compound	space group	theory	elastic constant (C44) [GPa]
Re4P2Pb4SN12	Pnma	ML-DFT-r2SCAN	44.4
BiIn2S4	P4/nnc	ML-r²SCAN+rVV10	14.6
CaCu₂Ge₃	P6/mmm, #191	ML-DFT-r2SCAN	27.7
PdEuS₂	Pmna, #53	ML-DFT-r2SCAN	25.3
Sr2TcIrO6	R3	ML-r²SCAN+U	58.0
Mg2CoAgN	P4/mmm	ML-DFT-r2SCAN	49.0
MnPt₃Ga₂	P3̄m1, #164	ML-DFT-r2SCAN	22.6
K₅Pr₄Si₄O₁₆Cl	I4̄, #82	ML-DFT-r2SCAN	41.5
Tb₈AlSiNiAu	P4/nmm, #129	ML-DFT-r2SCAN	28.8
ScSbTe₃	R3m, #160	ML-r²SCAN+rVV10	19.7
RhAu₃Sc₆	P3m1, #156	ML-DFT-r2SCAN	33.7
TiW₄	C2/m, #12	ML-DFT-r2SCAN	112.5